magnesium orthostannate (space group P4/mnc) by ML-r²SCAN => estimated least direct gap 3.23 eV
CaFeGaF6 (space group C2) by ML-HSE06 => estimated least direct gap 3.61 eV
ZnSrVO4 (space group Imma) by ML-HSE06 => estimated least direct gap 2.97 eV
CsMgAcSe3 (space group I-4) by ML-HSE06 => estimated least direct gap 3.43 eV
La3YS6 (space group C2) by ML-r²SCAN => estimated least direct gap 2.32 eV
Sr10Al2BrF25 (space group P3) by ML-r²SCAN => estimated least direct gap 6.17 eV
Na2RuO4 (space group P21/c) by ML-HSE06 => estimated least direct gap 2.39 eV
Rb2Fe(PO4)2 (space group P-3) by ML-HSE06 => estimated least direct gap 0.97 eV
Ba3(ScO3)As (space group P63/mmc) by ML-HSE06 => estimated least direct gap 1.96 eV
MgTeO4 (space group Pbcn) by ML-HSE06 => estimated least direct gap 3.94 eV
Li7MgSiN5 (space group P42/nmc) by ML-HSE06 => estimated least direct gap 3.54 eV
Li2SrGeTe4 (space group I-42m) by ML-r2SCAN+rVV10 => estimated least direct gap 0.46 eV
TlSr2CoO5 (space group Cmc21) by ML-r2SCAN+U => estimated least direct gap 1.62 eV
AcAl6InSe12 (space group Ibam) by ML-r2SCAN+rVV10 => estimated least direct gap 2.03 eV
La2MnSnO6 (space group R-3) by ML-r2SCAN+U => estimated least direct gap 2.83 eV
Rb3Bi15MoS25 (space group C2/m) by ML-HSE06 => estimated least direct gap 1.14 eV
BaCaZn2P2F2 (space group P4/nmm) by ML-HSE06 => estimated least direct gap 1.42 eV
trithorium tetraphosphide (space group R-3m) by ML-GW (G₀W₀@r2SCAN) => estimated least direct gap 1.10 eV
LiTlCrO4 (space group P21/m) by ML-HSE06 => estimated least direct gap 3.58 eV
Rb2Ge(SH)6 (space group P21) by ML-r²SCAN => estimated least direct gap 3.26 eV
CaMn2(VO4)2 (space group C2/c) by ML-HSE06 => estimated least direct gap 3.35 eV
Cs3Sr2PaSe6 (space group R-3) by ML-r2SCAN+rVV10 => estimated least direct gap 2.09 eV
Mg3Nb2O8 (space group C2/c) by ML-r²SCAN => estimated least direct gap 4.52 eV
caesium tellurate (space group Pnma) by ML-r2SCANh => estimated least direct gap 4.82 eV